formula; space group; case; method; remark; result
Cu2FeGeTe2S2; R3; -; ML-r2SCAN+rVV10; -; estimated E_gap 0.31 eV
BaHfxTi1−xO3 (x = 0.25)/NaNbO3 heterojunction on a (001) LaAlO3 substrate; -; -; an ML model of a dielectric-dependent hybrid+SOC; this method failed a lab check; conduction band step from BaHf0.25Ti0.75O3 to NaNbO3 -0.20 eV
In2GeTe6; C2/c; (11-1) surface, from the bulk band edges; ML-r2SCAN+rVV10; -; ionization potential (IP) 5.32 eV
amorphous 68.1SnO2–27.2ZnO–4.7Ga2O3 (mol%); -; -; ML-r2SCAN+rVV10; a learned potential made the glass; Young modulus 122 GPa